Machine-learning estimates, not calculations

estimated HSE06 predicts that the nearest-neighbour configuration of Si substituting for Sn and interstitial F in alpha-SnO (space group P4/nmm) (remark: shallow levels aren't counted) has a ε(0/-1) above the valence band maximum of 0.33 eV. surrogate HSE06 gives a complex of Cl substituting for Si and a C_i interstitial in diamond cubic Si (space group Fd-3m) (remark: shallow levels aren't counted) a +1/0 level, VBM-referenced of 1 eV. surrogate HSE06 predicts that a complex of C on the Be site and S at an O site in wurtzite BeO (remark: shallow levels aren't counted) has a -2/-4 level, VBM-referenced of 8.54 eV. ML-predicted HSE06 predicts that a nearest-neighbor pair of interstitial N and substitutional Li on the Ga sublattice in wurtzite GaN (remark: shallow levels aren't counted) has a location of ε(0/-1) above the valence band edge of 1.58 eV. ML-estimated HSE06 gives an interstitial Cr atom with C on the O sublattice as its nearest neighbour in monoclinic ZrO2 (remark: shallow levels aren't counted) a ε(-1/-2) − E_V of 4.53 eV. ML-HSE06 gives a complex of Ni at a site normally held by W and substitutional Nb on the W site at nearest-neighbour separation in 2H-WSe2 (remark: shallow levels aren't counted) a thermodynamic 0/-1 level above the valence band of 0.16 eV. ML-predicted HSE06 gives the first-neighbour pair formed by Li at an interstitial site and the Ba-on-Ga substitution in β-Ga2O3 (space group C2/m) (remark: shallow levels aren't counted) a +1/0 level relative to the VBM of 0.95 eV. ML-estimated HSE06 gives a nearest-neighbor pair of Ti on the Si site and a S_O substitution in orthorhombic Si2N2O (remark: shallow levels aren't counted) a transition level above valence band (-1/-2) of 5.73 eV. ML-predicted HSE06 gives the first-neighbour pair formed by one Mg atom in place of a host Si atom and the Zr-on-Si substitution in β-Si3N4 (remark: shallow levels aren't counted) a transition level above valence band (0/-1) of 0.92 eV. surrogate HSE06 predicts that Sn on Hf's site next to interstitial Cr in monoclinic HfO2 (remark: shallow levels aren't counted) has a thermodynamic +4/+3 level above the valence band of 1.12 eV. ML-HSE06 gives a complex of Fe on the Al sublattice and the Al monovacancy at nearest-neighbour separation in θ-Al2O3 (remark: shallow levels aren't counted) a ε(+2/+1) − E_V of 0.22 eV. ML-predicted HSE06 gives the Cd_Si-Hf_Si complex in quartz (SiO2) (space group P3221) (remark: shallow levels aren't counted) a E(+1/0) − E_VBM of 0.23 eV.